1. monoclinic NiV2F12 (nickel vanadium fluoride) in P21: ML-r2SCAN+U+rVV10 energy gain of the FM state over the most stable alternative spin configuration -1 meV per magnetic atom
2. triclinic Li5Mo3O12 (lithium molybdenum oxide) in P-1: ML-r2SCAN+U energy gain of the FM state over the most stable alternative spin configuration -1 meV per magnetic atom